compound & functional & remark & static dielectric constant \\
\hline
amorphous Co54Ba24Si14Zr8 oxide & ML-DFT-r2SCAN & a learned potential made the glass & 12.6 \\
Hf16.9Si10.4Al7.3O65.5 glass & ML-DFT-r2SCAN & a learned potential made the glass & 11.1 \\
amorphous Ni oxynitride with 21% N & ML-DFT-r2SCAN & a learned potential made the glass & 13.8 \\
Si15Hf15Zr2Sr2O66 glass & ML-DFT-r2SCAN & a learned potential made the glass & 10.3 \\
B21Si11.1W3.6O64.3 glass & ML-DFT-r2SCAN & a learned potential made the glass & 4.19 \\
Sn21.4La9.3Ga5O64.3 glass & ML-DFT-r2SCAN & a learned potential made the glass & 16.4 \\
Hf–Y–B–O–N glass (28.2 at.% Hf, 5.3 at.% Y, 2.1 at.% B, 57.9 at.% O and 6.4 at.% N) & ML-DFT-r2SCAN & a learned potential made the glass & 19.5 \\
Al19B13.3Zn7La2.1O58.6 glass & ML-DFT-r2SCAN & a learned potential made the glass & 8.4 \\
Si–Al–O–N glass (25 at.% Si, 16 at.% Al, 29.5 at.% O and 29.5 at.% N) & ML-DFT-r2SCAN & a learned potential made the glass & 7.9 \\
amorphous Ti72Fe28 oxide & ML-DFT-r2SCAN & a learned potential made the glass & 27.5 \\
Hf–Nb–O–N glass (23.7 at.% Hf, 9.2 at.% Nb, 60.4 at.% O and 6.7 at.% N) & ML-DFT-r2SCAN & a learned potential made the glass & 21.8 \\
SbPSeS glass (atomic ratio Sb:P:Se:S = 34:4:26:36) & ML-DFT-r2SCAN & a learned potential made the glass & 21.9 \\
Sn17.9Ge9.9W4.2O68.1 glass & ML-DFT-r2SCAN & a learned potential made the glass & 11.9 \\
amorphous Ge52As13Ga7S28 & ML-DFT-r2SCAN & a learned potential made the glass & 20.2 \\
amorphous Co71Ti29 oxide & ML-DFT-r2SCAN & a learned potential made the glass & 18.1 \\
amorphous Cr69La25Hf6 oxide & ML-DFT-r2SCAN & a learned potential made the glass & 14.3 \\
Zn22.7Ga10.9Al5.7Zr4.4O56.3 glass & ML-DFT-r2SCAN & a learned potential made the glass & 12.9 \\
amorphous Al72Ge28 oxide & ML-DFT-r2SCAN & a learned potential made the glass & 8.9 \\
Hf31.1Y1.7Lu1O66.2 glass & ML-DFT-r2SCAN & a learned potential made the glass & 19.1 \\
amorphous In37Ge28Si20Ta15 oxide & ML-DFT-r2SCAN & a learned potential made the glass & 10.9 \\
AsTeSe glass (atomic ratio As:Te:Se = 58:14:28) & ML-DFT-r2SCAN & a learned potential made the glass & 15.2 \\
Sn25Ge8.3O66.7 glass & ML-DFT-r2SCAN & a learned potential made the glass & 13.3 \\
amorphous Al45Ga45Ti10 oxide & ML-DFT-r2SCAN & a learned potential made the glass & 11.0 \\
amorphous Hf82Se11Al7 oxide & ML-DFT-r2SCAN & a learned potential made the glass & 17.6 \\